All values below are estimates from a machine-learned model of what the named method would give, not calculations or measurements. Some random noise has been added.

The ML-r2SCAN result for the segregation energy per dopant atom of an interstitial Ru atom at the junction of Zn and Si(001) (remark: an idealized interface) is about -1.9 eV.
At the ML-r²SCAN+rVV10 level, the relaxed film-substrate work of separation for the Ag(111)/β-YF3-type YF3(111) interface with 3.4e14 atoms/cm² of Mg (remark: this method failed a lab check: a work of adhesion's change between two substrates) is 1.3 J m-2.
The table lists the ML-HSE06 complex binding energy (energy released on pairing) for neutral defects for a S–Cu defect pair (SGe–CuGe) in germanium as 1.94 eV.
When Hf at an interstitial site at the interface that Si(001) forms with Cu (fcc) (remark: an idealized interface) is treated with ML-r2SCAN, the segregation energy (final minus initial energy as the dopant leaves the semiconductor interior for the best interface site) is -2.20 eV.
In the ML-HSE06 description of a substitutional silver impurity at the gallium site adjacent to nickel at an interstitial site in GaAs, the binding energy (positive if they attract) (between neutral defects) is 1.9 eV.
Note that the ML-HSE06 E_bind (neutral pair from neutral constituents, isolated defects minus complex) for a defect pair of substitutional Zn and O at an interstitial site (Zn_Ge–O_i) in Ge (germanium) is 0.3 eV.
